Properties predicted by machine learning for materials that may not exist.

Formula  Space group  Method  me* (DOS) [m0]
In₃Ga₅O₁₂  P-3m1  ML-DFT-r2SCAN  0.222
Cr₄Ni₃Mo₂O₂₁  P1  ML-r2SCAN+U  13.3
C₈H₈O₄W  Aea2  ML-DFT-r2SCAN  5.3
C₅H₃AgBrClO₃S  C2/c  ML-r2SCAN+rVV10  5.1
K₂SeO₃  P-3m1  ML-DFT-r2SCAN  3.9
C₁₄H₁₀Cl₂N₂  P2₁/c  ML-r2SCAN+rVV10  5.9
In₂IBr  Amm2  ML-r2SCAN+rVV10  0.59
Pt₁₀H₁₂Te₃  P-1  ML-r2SCAN+rVV10  1.76
BaEr₂SO₄  Pnma  ML-r2SCAN+rVV10  1.57
Mn₂Zr₃S₈  C2/m  ML-r2SCAN+rVV10  1.00
Ca₂C₈Cr₅Ti₅O₃₀  P-1  ML-r2SCAN+U  9.6
Rb₂GeCaF₆  Fm-3m  ML-r2SCAN+U  2.7